Neural-network predictions for possibly hypothetical materials (not simulated directly)

ML-r2SCAN+rVV10 with HSE06 band edges gives MgTe$_2$(100) with a TiAlN$_2$(001) [rock salt (100)] overlayer (remark: this method failed a lab check) an n-type Schottky barrier of 0.57 eV.
ML-r2SCAN+rVV10 with HSE06 band edges predicts that Fm-3m Rh(111) on P63/mmc LuAgO2(10-10) (remark: this method failed a lab check) has an n-type Schottky barrier of 1.66 eV.
ML-r2SCAN+rVV10 with HSE06 band edges gives GdScO$_3$(001) with a Pt(100) overlayer (remark: this method failed a lab check; 4f levels left out) an n-type Schottky barrier of 3.85 eV.
ML-r2SCAN+rVV10 with HSE06 band edges gives P42/mnm MoO2(100) on Pnma SrZrO3(001) (remark: this method failed a lab check) an n-type Schottky barrier of 2.07 eV.
ML-r2SCAN+rVV10 with HSE06 band edges predicts that K$_2$PdCl$_6$(111) with a Nb(110) overlayer (remark: this method failed a lab check) has an n-type Schottky barrier of 0.20 eV.
ML-r2SCAN+rVV10 with HSE06 band edges gives Ge$_2$Sb$_2$Te$_5$(0001) with a Fe(110) overlayer (remark: this method failed a lab check) an n-type Schottky barrier of -0.02 eV.
ML-r2SCAN+rVV10 with HSE06 band edges gives Pr$_2$O$_2$Te(101) with a PtSn$_2$(111) overlayer (remark: this method failed a lab check; 4f levels left out) an n-type Schottky barrier of 1.53 eV.
ML-r2SCAN+rVV10 with HSE06 band edges gives WO$_3$(001) with an Al(111) overlayer (remark: this method failed a lab check) an n-type Schottky barrier of -0.85 eV.
ML-r2SCAN+rVV10 with HSE06 band edges gives InGa$_3$N$_4$(010) [wurtzite (11-20)] with a PdCu$_3$(100) overlayer (remark: this method failed a lab check) an n-type Schottky barrier of 0.61 eV.
ML-r2SCAN+rVV10 with HSE06 band edges gives AlP(100) with a Ba$_2$Nb$_5$O$_9$(001) overlayer (remark: this method failed a lab check) an n-type Schottky barrier of 0.69 eV.
ML-r2SCAN+rVV10 with HSE06 band edges gives Fm-3m YH2(111) on R3c BiFeO3(11-20) (remark: this method failed a lab check) an n-type Schottky barrier of 0.85 eV.
ML-r2SCAN+rVV10 with HSE06 band edges predicts that CsGeI$_3$(11$\bar{2}$0) with a ZrRu(100) overlayer (remark: this method failed a lab check) has an n-type Schottky barrier of 0.89 eV.
ML-r2SCAN+rVV10 with HSE06 band edges predicts that BiLaO$_3$(010) [Cc] with a hexagonal Co(0001) overlayer (remark: this method failed a lab check) has an n-type Schottky barrier of 1.04 eV.
ML-r2SCAN+rVV10 with HSE06 band edges gives SiGe(110) with a Fe$_2$B(001) overlayer (remark: this method failed a lab check) an n-type Schottky barrier of 0.63 eV.
ML-r2SCAN+rVV10 with HSE06 band edges gives R32 Ni3Se2(01-12) on I4/mmm Ba2ZrO4(001), fit 2 (remark: this method failed a lab check) an n-type Schottky barrier of 2.57 eV.
ML-r2SCAN+rVV10 with HSE06 band edges gives Si$_2$N$_2$O(110) with a Zr(0001) overlayer (remark: this method failed a lab check) an n-type Schottky barrier of 3.15 eV.